Estimated by a model fitted to DFT

We ran ML-estimated r2SCAN+rVV10 on W$_5$Si$_3$(110) on a NbAs$_2$(001) substrate and found that its work of interfacial separation is 3.7 J m⁻².
When HfB$_2$(10$\bar{1}$1) on an InSb(100) substrate is calculated with ML-estimated r2SCAN+rVV10 (remark: this method failed a lab check: work of separation), the work of interfacial separation is 2 J m⁻².
We ran ML-estimated r2SCAN+rVV10 on Cr$_3$Si(100) on a CoSi$_2$(110) substrate and found that its work of interfacial separation is 3.9 J m⁻².
When ScB$_2$(10$\bar{1}$1) on a Ti$_2$O(0001) substrate is calculated with ML-estimated r2SCAN+rVV10, the work of interfacial separation is 3.8 J m⁻².
We ran ML-estimated r2SCAN+rVV10 on P6/mmm ScB2(11-20) on Pbca ZnAs(001) (remark: this method failed a lab check: work of separation) and found that its work of interfacial separation is 2.4 J m⁻².
When Pb(001) on SrHfO3(001) (orthorhombic perovskite structure) is calculated with ML-estimated r2SCAN+rVV10 (remark: this method failed a lab check: a work of adhesion's change between two substrates), the work of separation (WoS) is 0.5 J m⁻².
We ran ML-estimated r2SCAN+rVV10 on Pm-3m Ti3AlC(100) on Pnma Ca2Ge(100) (remark: this method failed a lab check: work of separation) and found that its work of interfacial separation is 1.5 J m⁻².
We ran ML-estimated r2SCAN+rVV10 on VN(100) on a ZrTe$_2$(0001) substrate and found that its work of interfacial separation is 0.7 J m⁻².